Learned estimates of DFT results for materials that may not exist (not simulated directly)

K<sub>3</sub>Mg<sub>2</sub>NiF<sub>9</sub> (potassium magnesium nickel fluoride) (space group P-3m1, no. 164), (0001) surface plane, from the bulk band edges / ML-r2SCAN+U / valence band maximum below the vacuum level: 6.69 eV
Zr<sub>3</sub>RhSe<sub>2</sub>Zn<sub>3</sub> (space group P-62m, no. 189) / ML-r²SCAN / estimated E<sub>gap</sub>: 0.00 eV
KCl(110)–TiAl(101) interface / ML-r2SCAN+rVV10 with HSE06 band edges / E<sub>c</sub> − E<sub>F</sub> at the interface: 1.62 eV
Mn-Mo-Pd-Au compound Mn<sub>3</sub>Mo<sub>3</sub>Pd<sub>7</sub>Au<sub>7</sub> (space group C2/m, no. 12), (010) surface plane / ML-r²SCAN / specific surface energy: 1.43 J m-2
Sr<sub>2</sub>Sn<sub>3</sub>O<sub>8</sub> (strontium tin oxide) (space group C2/m, no. 12), Cl<sub>i</sub> center / an ML model of the study of a defect (r2SCAN, against HSE06's band edges) (remark: further charges may be stable) / defect formation energy E<sub>f</sub> (E<sub>F</sub> at midgap, most favorable chemical potentials): 3.27 eV
Cs<sub>10</sub>Mg<sub>7</sub>Zn<sub>3</sub>As<sub>10</sub> (cesium magnesium zinc arsenide) (space group P-4m2, no. 115) / ML-r2SCAN+rVV10 / estimated E<sub>gap</sub>: 0.91 eV
BaGaY4O8(OH)·H2O (space group P-1) / ML-r²SCAN / m<sub>e</sub>*: 0.64 m₀
Ta<sub>4</sub>CN<sub>2</sub> (space group I4/mmm, no. 139), (100) surface plane / ML-r²SCAN / energy of adsorption of NH<sub>3</sub> (r²SCAN meta-GGA): -1.12 eV
Ti4P3 on β-Ga2O3(-201) / ML-r2SCAN with HSE06 band edges (remark: this method failed a lab check) / E<sub>c</sub> − E<sub>F</sub> at the interface: -0.23 eV
Ca11Si28 (space group R-3m) / ML-r²SCAN / estimated E<sub>gap</sub>: 0.00 eV
InAl<sub>2</sub>P<sub>3</sub> (indium aluminum phosphide) (space group Cc, no. 9), F<sub>i</sub> center, under the most favorable growth conditions for the defect / ML-r2SCAN with HSE06 band edges (remark: further charges may be stable) / formation energy (E<sub>F</sub> = E<sub>g</sub>/2): 1.69 eV
Zn<sub>2</sub>LiBS<sub>4</sub> (space group Pmn2<sub>1</sub>, no. 31) / an ML model of a calculation of effective masses (r2SCAN on HSE06's structure, without spin-orbit coupling) / direction-averaged hole mass: 0.99 m₀
U2Ga3Al (space group R-3m) / ML-r²SCAN / formation energy: -0.37 eV per atom
Ta2MoCa6 (space group P4/mmm) / ML-r2SCAN+rVV10 / plasma frequency: 2.59 eV
amorphous W70P14C16 / ML-r²SCAN (remark: a learned potential made the glass) / formation energy E<sub>f</sub>: 0.21 eV per atom
MgBeSn2As4 (space group I-4), Sm on Mg's site / ML-HSE06 (remark: further charges may be stable; 4f levels left out) / trap level E<sub>t</sub> − E<sub>v</sub> (+/0): 1.24 eV
LaSiP<sub>2</sub>F (space group C222<sub>1</sub>, no. 20) / ML-r2SCANh / ε(0): 17.1
CuAsP (space group Pna2<sub>1</sub>, no. 33) / ML-r2SCANh / high-frequency dielectric constant ε<sub>∞</sub>: 12.5
V-Pd-Pt compound V<sub>2</sub>Pd<sub>5</sub>Pt<sub>4</sub> (space group P2/m, no. 10) / ML-r²SCAN / formation energy: -0.30 eV per atom
monolayer PtSe2 on Sb(0001) / ML-r2SCAN+rVV10 with HSE06 band edges (remark: this method failed a lab check) / E<sub>c</sub> − E<sub>F</sub> at the interface: 0.41 eV
film of crystalline NiRh on a-ZrO<sub>2</sub> / ML-r²SCAN (remark: a learned potential made the glass; this method failed a lab check) / WF_eff: 4.72 eV
BiSnAsSe (space group R3m, no. 160) / ML-r²SCAN / elastic shear modulus: 21.6 GPa
HoCsP<sub>4</sub>O<sub>12</sub> (space group C2/c, no. 15) / ML-r²SCAN / hole eff. mass: 15.1 m₀
a-SiO<sub>2</sub>/a-HfO<sub>2</sub> interface with Ac–Eu oxide interlayer (cation ratio 75:25) / ML-r²SCAN (remark: a learned potential made the glass; this method failed a lab check; the HfO2 is largely crystalline) / gate threshold voltage shift: -0.587 V